Surrogate-model predictions for materials that may not exist.

orthorhombic vanadium iron boride (VFeB) in #62
functional: ML-r²SCAN, quasi-harmonic to first order
r2SCAN-calculated average linear thermal expansivity at T = 300 K: 6 ppm/K

trigonal lanthanum yttrium iridium oxide (La<sub>4</sub>Y<sub>2</sub>Ir<sub>6</sub>O<sub>21</sub>) in #156
functional: ML-r²SCAN
average linear thermal expansion coefficient at 300 K: 7 ppm/K